| formula | space group | system | functional | remark | result |
|---|---|---|---|---|---|
| Sc2Tl5Ge3Te6Se9 | P42/mmc | - | ML-r2SCAN | - | mean lattice thermal conductivity with one isotope of each element at 300 K by the Boltzmann equation in r2SCAN 0.3 W/(m K) |
| CaLaIr2Ga | Imm2 | neutral Ca vacancy, Ca-rich | ML-r2SCAN | - | formation energy 2.6 eV |
| hexagonal Dy(0001) on α-V2C(010) | - | - | ML-r2SCAN+rVV10 | this method failed a lab check | work of separation 3.6 J/m² |
| non-crystalline barium-antimony-tellurium (12 at.% Ba, 72 at.% Sb and 16 at.% Te) | - | - | ML-r2SCAN+rVV10 | a learned potential made the glass | Young's modulus 28 GPa |